ML estimates for materials that may not exist:

Q: What does ML-r2SCAN give for MgAuSi2Al (Imm2, orthorhombic)?
A: The width of the hyperbolic region is 0.00 eV.